Approximate values: calculated results with some random noise added.

As for the O_N–C_N center in hexagonal BN, the complex binding energy (neutral defects, energy released on pairing) with approximate HSE06 hybrid DFT comes out at 3.7 eV.
Evaluating the complex binding energy (neutral defects, energy released on pairing) for Hf on Al's site next to Si on Al's site in theta-Al2O3 (C2/m) with approximate HSE06 hybrid DFT gives 1.59 eV.
The complex binding energy (neutral defects, energy released on pairing) for the In_Ga–Ge_Ga center in beta-Ga2O3 (C2/m), according to approximate HSE06 hybrid DFT, is about -0.01 eV.
Approximate HSE06 hybrid DFT predicts the complex binding energy (neutral defects, energy released on pairing) for the V_Ti–Nb_Ti center in anatase (O2Ti) (remark: the host may rearrange around Nb_Ti–v_Ti(0); the host may rearrange around v_Ti(0)) to be about 1.9 eV.
For reference, the approximate HSE06 hybrid DFT complex binding energy (neutral defects, energy released on pairing) for B on Si's site next to C on Si's site in beta-Si3N4 (P63/m) is 0.0 eV.
